Machine-learning estimates, not calculations

P41212 TeO2(110) on P63/mmc TlInS2(0001)
functional: ML-predicted r²SCAN+rVV10
interface separation energy: 0.7 J/m^2

Pnma LaLuO3(001) on I4/mmm KrF2(112)
functional: ML-predicted r²SCAN+rVV10
interface separation energy: 2.4 J/m^2

trigonal SiTe2(01-11) on a fcc Rh(100) substrate
functional: ML-predicted r²SCAN+rVV10
interface separation energy: 3.3 J/m^2

hexagonal TaB2(10-12) on a tetragonal Ti5Si4(001) substrate
functional: ML-predicted r²SCAN+rVV10
interface separation energy: 4 J/m^2

cubic TiN(100) on a tetragonal Co2B(110) substrate
functional: ML-predicted r²SCAN+rVV10
interface separation energy: 2.9 J/m^2

Fm-3m Pt(111) on P21/m HfTe3(001)
functional: ML-predicted r²SCAN+rVV10
interface separation energy: 1.5 J/m^2

bcc Nb(110) on an orthorhombic LaInO3(001) substrate
functional: ML-predicted r²SCAN+rVV10
remark: this method failed a lab check: work of separation
interface separation energy: 3.5 J/m^2

cubic RbCl(100) on a rhombohedral NaScO2(10-14) substrate
functional: ML-predicted r²SCAN+rVV10
interface separation energy: 0.4 J/m^2

fcc Cu(110) on a tetragonal AgGaSe2(101) substrate
functional: ML-predicted r²SCAN+rVV10
remark: this method failed a lab check: work of separation
interface separation energy: 1.6 J/m^2

rock-salt NdTe(100) on a kagome CoSn(0001) substrate
functional: ML-predicted r²SCAN+rVV10
interface separation energy: 2.1 J/m^2

orthorhombic LaRh(010) on a tetragonal CuInSe2(110) substrate
functional: ML-predicted r²SCAN+rVV10
remark: this method failed a lab check: work of separation
interface separation energy: 1.4 J/m^2

fcc Al(111) on a tetragonal Ca3BN3(110) substrate
functional: ML-predicted r²SCAN+rVV10
remark: this method failed a lab check: work of separation
interface separation energy: 1.2 J/m^2

hexagonal YB2(11-20) on an orthorhombic Ta3S2(010) substrate
functional: ML-predicted r²SCAN+rVV10
interface separation energy: 1.5 J/m^2

I4/mcm Nb5Si3(100) on Fm-3m TaC(100)
functional: ML-predicted r²SCAN+rVV10
interface separation energy: 3 J/m^2

Ba(110) in contact with fluorite-structured CaF2(110)
functional: ML-predicted r²SCAN+rVV10
remark: this method failed a lab check: a work of adhesion's change between two substrates
work of interfacial separation per unit area: 0.4 J/m^2

Fm-3m K2S(110) on P42/mnm GeO2(100)
functional: ML-predicted r²SCAN+rVV10
interface separation energy: 0.6 J/m^2

P-6m2 WN(0001) on I4/mmm NbGa3(101)
functional: ML-predicted r²SCAN+rVV10
interface separation energy: 4.6 J/m^2

Y(0001) in contact with Si-terminated caesium chloride-structured RuSi(111)
functional: ML-predicted r²SCAN+rVV10
remark: this method has passed no lab check, and failed one on pairs that react
work of interfacial separation per unit area: 3.6 J/m^2

CsCl-type HoHg(111) on a tetragonal TiH2(112) substrate
functional: ML-predicted r²SCAN+rVV10
interface separation energy: 2.2 J/m^2

R-3m CaCN2(11-20) on P-4m2 AlInAs2(112) [zincblende (110)]
functional: ML-predicted r²SCAN+rVV10
interface separation energy: 1 J/m^2

Cmcm Pd3Te2(110) on R-3m Ba2NF(01-12)
functional: ML-predicted r²SCAN+rVV10
remark: this method failed a lab check: work of separation
interface separation energy: 1.1 J/m^2

hexagonal Ba4Ta2O9(0001) on an orthorhombic Na2PtO2(011) substrate
functional: ML-predicted r²SCAN+rVV10
interface separation energy: 0.9 J/m^2

P21/m TaSe3(001) on R-3m RbHoS2(0001)
functional: ML-predicted r²SCAN+rVV10
remark: this method failed a lab check: work of separation
interface separation energy: 0.3 J/m^2

fcc Au(100) on a cubic CuI(100) substrate
functional: ML-predicted r²SCAN+rVV10
remark: this method failed a lab check: work of separation
interface separation energy: 1 J/m^2

cubic Pd3Sn(111) on a rhombohedral IrF3(0001) substrate
functional: ML-predicted r²SCAN+rVV10
remark: this method failed a lab check: work of separation
interface separation energy: 1.7 J/m^2

fcc Au(111) on an orthorhombic FeAl3Si2(001) substrate
functional: ML-predicted r²SCAN+rVV10
interface separation energy: 3.2 J/m^2

Fm-3m PaN(100) on Fm-3m VN(100)
functional: ML-predicted r²SCAN+rVV10
interface separation energy: 2.3 J/m^2

Im-3m V(110) on Cmcm CaPtO3(010)
functional: ML-predicted r²SCAN+rVV10
remark: this method failed a lab check: work of separation
interface separation energy: 6.4 J/m^2

olivine-type BeAl2O4(100) on an orthorhombic AlInN2(010) [wurtzite (10-10)] substrate
functional: ML-predicted r²SCAN+rVV10
interface separation energy: 2.8 J/m^2

cubic Li2Se(111) on a cubic SrO(100) substrate
functional: ML-predicted r²SCAN+rVV10
interface separation energy: 0.9 J/m^2

tetragonal Ga2Te5(101) on a pyrochlore La2Zr2O7(110) substrate
functional: ML-predicted r²SCAN+rVV10
interface separation energy: 0.5 J/m^2

WC-type ZrTe(10-10) on a cubic Ca3SnO(110) substrate
functional: ML-predicted r²SCAN+rVV10
remark: this method failed a lab check: work of separation
interface separation energy: 0.8 J/m^2